a-MgO-SiO2 (47 mol% SiO2, balance MgO)
functional: ML-DFT-r2SCAN
remark: a learned potential made the glass
formation energy: -2.9 eV/atom

a-S48Sb38Ge14
functional: ML-r²SCAN+D3
remark: a learned potential made the glass
formation energy: -0.1 eV/atom

a-Te82Si18
functional: ML-r²SCAN+D3
remark: a learned potential made the glass
formation energy: 0.1 eV/atom

a-Te40S31Ge22Sb7
functional: ML-r²SCAN+D3
remark: a learned potential made the glass
formation energy: -0.1 eV/atom

amorphous As18Ga8S65Se9
functional: ML-r²SCAN+D3
remark: a learned potential made the glass
formation energy: -0.1 eV/atom

a-Ga31S30As23Se16
functional: ML-r²SCAN+D3
remark: a learned potential made the glass
formation energy: -0.4 eV/atom

a-Al2O3-La2O3-SiO2 (22.9 mol% La2O3 and 9.5 mol% SiO2, balance Al2O3)
functional: ML-DFT-r2SCAN
remark: a learned potential made the glass
formation energy: -3.3 eV/atom

a-S46Ge27Te18Si9
functional: ML-r²SCAN+D3
remark: a learned potential made the glass
formation energy: -0.3 eV/atom